At the ML-r2SCAN+rVV10 level, S4H4O4N2 in P21/c shows an E$_{form}$ of -0.6 eV/atom. At the ML-HSE level, monoclinic ZnCrSe$_{4}$ in P2/c, No. 13 shows an E$_{form}$ of -0.5 eV/atom. At the ML-r²SCAN level, Ga5Al6 in C2/m shows an E$_{form}$ of 0.1 eV/atom. At the ML-r²SCAN level, Na4Pt4Al5 in P-62m shows an E$_{form}$ of -0.6 eV/atom. At the ML-r2SCANh level, tetragonal YZr$_{5}$N$_{8}$ in I-4, No. 82 shows an E$_{form}$ of -1.7 eV/atom. According to ML-r²SCAN, monoclinic LuFe$_{4}$MoP$_{3}$ in Pm, No. 6 has an E$_{form}$ of -0.6 eV/atom. At the ML-HSE06+D3 level, Tl2CaSe4 in R-3m shows an E$_{form}$ of -0.8 eV/atom. At the ML-r²SCAN level, Na2SmP2O7 in P-1 shows an E$_{form}$ of -2.8 eV/atom. According to ML-r²SCAN, monoclinic IrAgSb$_{4}$ in P2$_{1}$/c, No. 14 has an E$_{form}$ of -0.2 eV/atom. At the ML-r2SCAN+U level, Mn2ZrTaO8 in Cmmm shows an E$_{form}$ of -2.7 eV/atom. At the ML-r²SCAN level, trigonal Pd$_{2}$ThSe$_{2}$ in P-3m1, No. 164 shows an E$_{form}$ of -1.1 eV/atom. At the ML-r²SCAN level, orthorhombic Tb$_{2}$VPS$_{4}$O$_{16}$ in Amm2, No. 38 shows an E$_{form}$ of -2.3 eV/atom. At the ML-HSE level, Cd7ZnAl8O16 in P-6m2 shows an E$_{form}$ of -2.2 eV/atom. At the ML-r2SCAN+rVV10 level, Mg4MnTc3Cl24 in C2/m shows an E$_{form}$ of -1.5 eV/atom. According to ML-r²SCAN, orthorhombic ZrTi$_{2}$N$_{3}$ in Immm, No. 71 has an E$_{form}$ of -1.9 eV/atom. At the ML-r2SCANh level, tetragonal Ti$_{3}$Cu$_{4}$Sn$_{4}$ in I-42m, No. 121 shows an E$_{form}$ of -0.2 eV/atom. According to ML-r2SCAN+rVV10, tetragonal K$_{8}$Ca$_{16}$B$_{2}$Sb$_{2}$As$_{6}$O$_{11}$ in P-42$_{1}$m, No. 113 has an E$_{form}$ of -2.1 eV/atom. According to ML-r²SCAN, orthorhombic BaSr$_{2}$Nb$_{6}$F$_{20}$ in Pca2$_{1}$, No. 29 has an E$_{form}$ of -3.4 eV/atom. At the ML-r²SCAN level, orthorhombic BaNS in Cmcm, No. 63 shows an E$_{form}$ of -1.5 eV/atom. At the ML-r²SCAN level, tetragonal Cs$_{2}$Hf$_{9}$Al$_{2}$InAg in P4/mmm, No. 123 shows an E$_{form}$ of -0.1 eV/atom. At the ML-r²SCAN level, hexagonal MgIrSi in P6$_{2}$22, No. 180 shows an E$_{form}$ of -0.7 eV/atom. At the ML-r²SCAN level, tetragonal YHf$_{4}$TiSi$_{4}$ in P4/mnc, No. 128 shows an E$_{form}$ of -0.8 eV/atom. According to ML-r2SCANh, CsKPdC2 in P41212 has an E$_{form}$ of 0.0 eV/atom. At the ML-r2SCAN+rVV10 level, tetragonal PuTe$_{4}$ in P4/mcc, No. 124 shows an E$_{form}$ of -0.7 eV/atom.